Estimates, from a fitted model

Columns: ML-estimated lattice constant c [Å]; ML-estimated shear modulus [GPa]; ML-estimated formation enthalpy per atom [eV per atom]; ML-estimated polycrystalline bulk modulus [GPa]; ML-estimated volume per atom [Å³]
rhombohedral As1 Cd1 O1 Tm1 (R-3m) | 16.17, 41.0, -1.92, 91, 18.41
K6HfBeF12 (I41/amd) | 11.88, 16.4, -3.46, 35.7, 16.34
tetragonal Ba1 Mg1 Nd2 S5 (I4/mcm) | 14.27, 34.9, -2.23, 63, 24.0
rhombohedral Te2 Tl1 Y1 (R-3m) | 24.14, 19.7, -1.18, 32.7, 33.6
tetragonal Al9 Sm26 Sn8 (P4/mbm) | 7.04, 34.0, -0.60, 56, 28.6
BePt2Se3 (P-3m1) | 5.43, 31.9, -0.51, 76, 18.86
tetragonal NdNi0.444Co0.296Bi1.9 (P4/nmm) | 8.92, 29.2, -0.63, 71, 25.8
tetragonal Cs1 K1 Mn1 S2 (I4/mmm) | 11.86, 11.5, -1.36, 24.2, 29.6
rhombohedral Cl1 Na5 O6 (R-3c) | 9.28, 22.5, -1.36, 42.2, 12.58
rhombohedral La1 Na1 Te2 (R-3m) | 23.10, 15.9, -1.57, 28.0, 34.4
tetragonal EuHI0.94Br0.06 (P4/nmm) | 8.68, 16.6, -1.38, 26.3, 25.2
hexagonal Pb3 Si1 Y5 (P63/mcm) | 7.10, 38.7, -0.74, 65, 27.1
trigonal Ga9 Pd13 (P-3m1) | 7.17, 48.4, -0.67, 153, 14.64
tetragonal Li1 O2 Sm1 (P-421m) | 7.26, 55, -3.17, 107, 12.93
Gd7CoI4.8Br7.2 (R-3) | 13.52, 11.2, -1.69, 21.2, 33.3
hexagonal C6 Y1 (P63/mmc) | 8.53, 100, -0.08, 137, 10.17
rhombohedral Cr1 Rb1 S2 (R3m) | 23.86, 36.2, -1.16, 61, 21.2
tetragonal Ba1 Ca4 Hg2 N4 (P4/ncc) | 12.26, 32.6, -0.71, 61, 20.3
tetragonal As1 Rh1 V1 (P4/nmm) | 4.780, 71, -0.54, 171, 14.32
TbGe2Au2 (I4/mmm) | 10.86, 30.3, -0.51, 104, 19.25
tetragonal Mn1 O2 P2 Sr2 Zn2 (I4/mmm) | 23.43, 46.3, -1.62, 71, 16.81
CeGe0.08Pd0.72Bi2.03 (P4/nmm) | 9.63, 27.6, -0.76, 71, 27.0
Y3CoInS7 (P63) | 6.63, 30.5, -1.70, 65, 21.2
trigonal Si7 Ti4 V1 (P-3m1) | 7.13, 117, -0.64, 146, 14.14
tetragonal Ag2 Bi1 Ga1 Te4 (I-4) | 12.61, 13.4, -0.24, 37.0, 30.2
WGa (P4/mmm) | 6.97, 102, -0.04, 208, 15.18
tetragonal Ba2 F1 In1 O3 (P4/nmm) | 15.18, 36.7, -2.85, 87, 17.28
PFe(PbO3)2 (P4mm) | 6.46, 32.0, -1.85, 71, 13.82
RbIn9Pd2 (P6/mmm) | 5.08, 20.8, -0.33, 51, 24.9
hexagonal O18 Rb2 Sn12 Sr3 (P6/mmm) | 9.82, 18.4, -1.88, 32.3, 19.71
hexagonal Ga2 Li1 (P6/mmm) | 6.78, 23.7, -0.25, 52, 17.02
tetragonal P4 Pd4 V5 (I4/m) | 3.407, 74, -0.68, 174, 13.50